1. a-HfO₂ with a crystalline ReVN₂ metal gate: ML-r2SCAN (remark: a learned potential made the glass; this method failed a lab check) effective work function 4.13 eV
2. a-HfO₂ with a largely disordered Ca₃Ir metal gate: ML-r2SCAN (remark: a learned potential made the glass; this method failed a lab check) effective work function 3.31 eV
3. a-ZrO₂ with a NiSi metal gate: ML-r2SCAN (remark: a learned potential made the glass; this method failed a lab check) effective work function 4.08 eV
4. a-Al₂O₃ with a crystalline HfZrC₂ metal gate: ML-r2SCAN (remark: a learned potential made the glass; this method failed a lab check) effective work function 4.47 eV
5. a-ZrO₂ with a crystalline Ta₃Mo metal gate: ML-r2SCAN (remark: a learned potential made the glass; this method failed a lab check) effective work function 3.72 eV
6. a-SiO₂ with a Nb₃Hf metal gate: ML-r2SCAN (remark: a learned potential made the glass; this method failed a lab check) effective work function 3.85 eV
7. a-HfSiO₄ with an Ir₃Mg metal gate, with 2 O/nm² at the interface: ML-r2SCAN (remark: a learned potential made the glass; this method failed a lab check) effective work function 4.57 eV
8. a-HfSiO₄ with a Ti₃Ru metal gate: ML-r2SCAN (remark: a learned potential made the glass; this method failed a lab check) effective work function 3.96 eV
9. Ga3Mn on amorphous Al2O3: ML-r2SCAN (remark: a learned potential made the glass; this method failed a lab check) effective work function 3.92 eV
10. a-HfO₂ with a crystalline Nb₃ScN₄ metal gate: ML-r2SCAN (remark: a learned potential made the glass; this method failed a lab check) effective work function 3.61 eV
11. largely disordered Be on amorphous HfSiO4 with 2 O/nm² between them: ML-r2SCAN (remark: a learned potential made the glass; this method failed a lab check) effective work function 4.01 eV
12. a-SiO₂ with a Hf₃Cu metal gate: ML-r2SCAN (remark: a learned potential made the glass; this method failed a lab check) effective work function 3.77 eV
13. TlSn on amorphous Al2O3: ML-r2SCAN (remark: a learned potential made the glass; this method failed a lab check) effective work function 4.00 eV
14. a-HfSiO₄ with a crystalline Hf₃NbN₄ metal gate, with 7 O/nm² at the interface: ML-r2SCAN (remark: a learned potential made the glass; this method failed a lab check) effective work function 4.83 eV
15. a-SiO₂ with a crystalline HfN metal gate: ML-r2SCAN (remark: a learned potential made the glass; this method failed a lab check) effective work function 4.72 eV
16. a-HfO₂ with a crystalline IrC metal gate: ML-r2SCAN (remark: a learned potential made the glass; this method failed a lab check) effective work function 4.65 eV